Rough figures, taken from calculations and perturbed at random.

The approximate HSE06 hybrid DFT functional places the energy of the highest saddle point for an impurity jump for vacancy-assisted diffusion of substitutional Ca on Y sites in rhombohedral YOF (yttrium oxyfluoride) (R-3m, rhombohedral, rhombohedral, charge state -4) (remark: The guest and the vacancy have formal charges of one sign, so they may repel, and be kept together only by the definition) at 3.5 eV.
This section concerns In migration by the vacancy mechanism in YOF (R-3m, rhombohedral, on Y's site, paired with a vacancy of Y, charge -3), whose energy of the highest saddle point for an impurity jump in approximate r2SCAN meta-GGA is 1.6 eV.
Here the energy of the highest saddle point for an impurity jump for vacancy-assisted diffusion of substitutional vanadium on Ti sites in cubic TiN (titanium mononitride) (Fm-3m, cubic, rock-salt) is given by approximate r2SCAN meta-GGA as about 3.2 eV.
Entry for In migration by the vacancy mechanism in Cu (Fm-3m, fcc, on Cu's site, paired with a vacancy of Cu): approximate r2SCAN meta-GGA energy of the highest saddle point for an impurity jump = about 0.32 eV.
As for La migration by the vacancy mechanism in SnO2 (P42/mnm, rutile, on Sn's site, paired with a vacancy of Sn, charge -5) (remark: The guest and the vacancy have formal charges of one sign, so they may repel, and be kept together only by the definition), the energy of the highest saddle point for an impurity jump with approximate r2SCAN meta-GGA comes out at 1.79 eV.
The short answer is that the approximate r2SCAN meta-GGA energy of the highest saddle point for an impurity jump for vacancy-assisted diffusion of substitutional Ge on Si sites in cubic SiC (silicon carbide) (F-43m, cubic, 3C, charge state -1, unpaired electrons: 3) (remark: If the spin changes on the way, to 1 unpaired electrons, the barrier in r2SCAN could be as low as 3.52 eV; If the spin changes on the way, to 1 unpaired electrons, the barrier in HSE06 could be as low as 3.47 eV) is 3.3 eV.
In the approximate HSE06 hybrid DFT description of vacancy-assisted diffusion of substitutional Cd on Be sites in hexagonal BeO (beryllia) (P6_3mc, hexagonal, wurtzite, charge state -2), the energy of the highest saddle point for an impurity jump is 0.14 eV.
The value we adopt for the approximate HSE06 hybrid DFT energy of the highest saddle point for an impurity jump of vacancy-assisted diffusion of substitutional As on P sites in cubic GaP (gallium(III) phosphide) (F-43m, cubic, zinc-blende, charge state +1) is about 1.90 eV.
Evaluating the energy of the highest saddle point for an impurity jump for vacancy-assisted diffusion of substitutional Cd on Be sites in hexagonal BeO (beryllia) (P6_3mc, hexagonal, wurtzite, charge state -2) with approximate HSE06 hybrid DFT gives about 0.36 eV.
